Properties predicted by machine learning.

Calculations on Pd₂GeTe (P6̄m2) with ML-r²SCAN+rVV10 yield a net magnetization of 0.000 μB/atom.
With ML-r2SCAN, we obtain for Ba₄RhGe₃ (barium rhodium germanide) (Pmm2) a density of states at the Fermi level of 0.555 per eV per atom.
Calculations on Nb₂InSb₃ (niobium indium antimonide) (P4̄m2) with ML-r2SCAN yield an average elastic wave velocity vm of 3.21 km/s.
Calculations on C7H7As2CuNO (P-1) with ML-r²SCAN+rVV10 shifted to the HSE06 gap yield a η_max of an ideal 0.5 μm thick solar cell (direct transitions only) of 11.1 %.
With ML-r²SCAN+rVV10, we obtain for glassy SrO–Y₂O₃ (95.3 mol% SrO, 4.7 mol% Y₂O₃) (remark: a learned potential made the glass) an average cation CN of 5.37.
With ML-r2SCAN, we obtain for CaPd4Mg2 (I4/mcm) a predicted band gap with SOC of 0.01 eV.
With ML-r²SCAN+rVV10, we obtain for glassy Zr₄₃N₃₇H₂₀ (at.%, ρ = 2.169 g/cm³) (remark: a learned potential made the glass; the potential biases the coordination) a mean coordination number of 5.5.
With ML-r²SCAN+rVV10, we obtain for the Mg-In-Bi compound Mg₃InBi₂ (C2/m) a predicted band gap with SOC of 0.00 eV.